crystal  symmetry  system  method  lattice part of the thermal conductivity along c [W/mK]
rhombohedral rubidium metavanadate (RbVO₃)  R3c, no. 161  temperature: 300 K  ML-DFT (r2SCAN)  1.4
monoclinic RbVP₂Se₇  C2, no. 5  temperature: 300 K  ML-r2SCAN+rVV10  0.31